Surrogate-model predictions for real and hypothetical materials.

ML-r2SCAN predicts that tetragonal Ba<sub>6</sub>Hg<sub>6</sub>Ir<sub>4</sub>La<sub>9</sub>Zn<sub>9</sub> [I-42m] has an ω<sub>p</sub> of 1.80 eV.
ML-r2SCAN+rVV10 predicts that I-4 ZnIn<sub>2</sub>Se<sub>4</sub>(100) covered by Pm-3m ScAl<sub>3</sub>(100) (remark: this method failed a lab check) has a work of interfacial separation of 1.21 J m-2.